ML estimates for possibly hypothetical materials:

[ML-DFT-r2SCAN] Pr2Th2Mo3Rh8 [P-4] (remark: 4f levels left out): estimated band gap = 0.0 eV
[ML-DFT-r2SCAN] tetragonal Nb5Rh4Au [P4/mmm, no. 123]: estimated band gap = 0.0 eV